This document contains no calculations or measurements, only machine-learned estimates of what each named method would give. Some random noise has been added.

Here the binding energy (separated minus paired, all defects neutral) for a single Sr atom replacing Zn and one H atom in an interstitial position on neighbouring sites in zinc-blende ZnTe is given by surrogate HSE06 as 0.6 eV.
The binding energy (energy released when two neutral defects form a neutral pair) for a vacancy left by a missing Sn atom with Au substituting for Sn as its nearest neighbour in SnO2 (P42/mnm), according to surrogate HSE06, is 1.7 eV.
The surrogate HSE06 data give the neutral binding energy (referenced to the two isolated neutral defects, positive if pairing is favoured) for Br at a site normally held by S immediately neighbouring one B atom adsorbed on the sheet in monolayer WS2 as about 3.3 eV.
The binding energy (drop in energy from two distant neutral defects to one neutral pair) for the Re-on-Mo substitution in the first coordination shell of an adsorbed Sc atom in monolayer MoS2, according to surrogate HSE06, is 0.9 eV.
Surrogate HSE06 puts the neutral-pair binding energy for a vacant O site and C occupying one O site side by side in monoclinic HfO2 at about 3.1 eV.
With surrogate HSE06, the pairing energy (isolated neutral defects minus neutral pair, positive if bound) for an interstitial Co atom in the first coordination shell of Se occupying one O site in rutile TiO2 is 0.3 eV.
We consider the 1NN complex of Ni on the W sublattice with Sb substituting for Se in monolayer WSe2, for which the surrogate HSE06 pair binding strength (energy by which the neutral pair lies below its separate neutral constituents) is about 0.6 eV.
When Si occupying one N site and S occupying one N site in adjacent positions in the GaN lattice is treated with surrogate HSE06, the defect-pair binding energy (all species neutral, positive for attraction) is 2.6 eV.
The defect-defect binding energy obtained with surrogate HSE06 for a complex of the Cr_i defect and C occupying one O site at nearest-neighbour separation in In2O3 (Ia-3) (remark: all defects neutral) is 4.1 eV.
With exchange and correlation described by surrogate HSE06, the binding energy (neutral pair relative to its separate neutral parts, positive if bound) for the first-neighbour pair formed by interstitial Au and a single Mn interstitial in 3C-SiC is 2.1 eV.
The surrogate HSE06 prediction for the binding energy (separated minus paired, all defects neutral) of the nearest-neighbour configuration of interstitial Ti and the Ag-on-Hf substitution in polar orthorhombic HfO2 is 7.5 eV.
The predicted binding energy (energy released when two neutral defects form a neutral pair) for the P_C substitutional defect in the first coordination shell of the Li_i defect in 4H-SiC, using surrogate HSE06, is 0.83 eV.
We consider the Re-on-Sr substitution directly beside interstitial Zr in tetragonal SrTiO3, for which the surrogate HSE06 neutral-state binding energy is 5.2 eV.
This section concerns a single Co interstitial and one Ni atom in place of a host Si atom on neighbouring sites in 3C-SiC, whose neutral complex binding energy in surrogate HSE06 is 2.7 eV.
Property: pair dissociation energy (energy needed to split the neutral pair into isolated neutral defects); system: the nearest-neighbour configuration of S occupying one N site and Bi substituting for Al in wurtzite AlN; surrogate HSE06 value: 0.25 eV.
